Machine-learning estimates, not calculations

| Formula | Space group | System | Method | Remark | Result |
|---|---|---|---|---|---|
| diamond-cubic Ge | Fd-3m | Sn atom occupying a Ge site beside Br on the Ge site | estimated HSE06 | shallow levels aren't counted | +3/+2 charge-state transition energy above the VBM 0.12 eV |
| β-Ga2O3 | - | C_O substitutional defect next to interstitial F | surrogate HSE06 | shallow levels aren't counted | position of the +4/+3 level above the VBM 1.01 eV |
| α-quartz SiO2 | - | interstitial H with an extra C atom between lattice sites as its nearest neighbour | ML-predicted HSE06 | - | binding energy (positive if they attract) (C_i(+2) + H_i(+1) → C_i–H_i(+3)) -1.65 eV |
| 2H-AlN | - | Mn_Al-Ta_Al pair | estimated HSE06 | shallow levels aren't counted | +3/+2 ionization level above the VBM 0.25 eV |
| zinc-blende ZnS | F-43m | nearest-neighbor pair of an extra, interstitial O atom and La on the Zn site | estimated HSE06 | - | fixed-charge binding energy for La_Zn(+1) + O_i(-2) → La_Zn–O_i(-1) 1.35 eV |
| ZrN | Fm-3m | Sn_Zr bound to a nearest-neighbour Zr vacancy, rock-salt | surrogate r2SCAN | - | migration enthalpy 3.76 eV |
| Al2O3 | C2/m | Re hopping via vacancies, θ-phase, on Al's site, paired with a vacancy of Al, charge +1 | ML-predicted r2SCAN | - | activation energy for migration 3.12 eV |
| SiGe, ordered as zinc blende (the real alloy is random) | - | first-neighbour pair formed by the Be_i defect and the K interstitial | ML-predicted HSE06 | - | binding energy (positive if they attract) (between neutral defects) 0.35 eV |
| zinc-blende ZnTe | - | Fe substituting Zn and migrating via a Zn vacancy [-1] | estimated HSE06 | - | rate-limiting migration barrier 1.32 eV |
| zinc-blende ZnSe | - | I on Se's site next to N on Se's site | ML-estimated HSE06 | - | binding energy of the neutral pair 2.91 eV |
| InGaZnO4 | P2/m | substitutional Y on the Ga site and an empty In lattice site side by side, an ordered alloy | surrogate HSE06 | - | Fermi-level-dependent binding energy at mid-gap 0.35 eV |
| Hf0.5Zr0.5O2 in hafnia's polar orthorhombic form, with Hf and Zr in alternate (001) planes | - | B_Hf-V_Hf complex | ML-predicted HSE06 | shallow levels aren't counted | 0/-1 level relative to the VBM 1.27 eV |
| ZB InP | - | first-neighbour pair formed by a single Ba atom replacing In and the Co interstitial | ML-estimated HSE06 | - | energy released by the reaction Ba_In(-1) + Co_i(+1) → Ba_In–Co_i(0) 0.53 eV |
| cubic indium(III) oxide | - | complex formed by interstitial beryllium and interstitial vanadium | ML-estimated HSE06 | - | E$_b$ for neutral defects (positive = bound) 0.1 eV |
| CaF2 | Fm-3m | N on F moving with a neighbouring V_F in the -1 charge state, fluorite-type | ML-estimated r2SCAN | - | kinetic barrier to long-range diffusion 1.46 eV |
| 2H-MoS2 | - | C_Mo-Zr_Mo complex | ML-HSE06 | shallow levels aren't counted | energy of the -2/-3 transition above the valence band top 1.2 eV |
| zircon-type HfSiO4 | - | nearest-neighbour configuration of the Sn_Si substitutional defect and Nb substituting for Si | ML-estimated HSE06 | - | stabilization energy of the pair in Nb_Si(+1) + Sn_Si(0) → Nb_Si–Sn_Si(+1) 0.04 eV |
| wurtzite GaN | P63mc | nearest-neighbour pair of P substituting for N and one As atom in place of a host Ga atom | ML-HSE06 | - | reaction energy gain for As_Ga(0) + P_N(0) → As_Ga–P_N(0) 0.76 eV |
| monoclinic HfO2 | - | I interstitial [-1] | ML-predicted r2SCAN | - | migration enthalpy 1.75 eV |
| anatase TiO2 | - | complex of boron on the titanium site and substitutional magnesium on the titanium sublattice | ML-predicted HSE06 | - | pair binding energy (B_Ti(-1) + Mg_Ti(-2) → B_Ti–Mg_Ti(-3)) 0.07 eV |
| 4H-SiC | - | F on C's site next to interstitial Co | surrogate HSE06 | shallow levels aren't counted | +4/+3 level relative to the VBM 0.12 eV |
| Cu2O | Pn-3m | one P atom in place of a host O atom and an extra Cr atom between lattice sites on neighbouring sites | estimated HSE06 | shallow levels aren't counted | +1/0 ionization level above the VBM 1.4 eV |
| YOF | R-3m | B migration by the vacancy mechanism, rhombohedral, on Y's site, paired with a vacancy of Y, charge -3 | ML-r2SCAN | - | rate-limiting migration barrier 2.54 eV |
| monoclinic ZrO2 | - | interstitially diffusing Si in charge state +2 | surrogate r2SCAN | - | migration barrier 2.45 eV |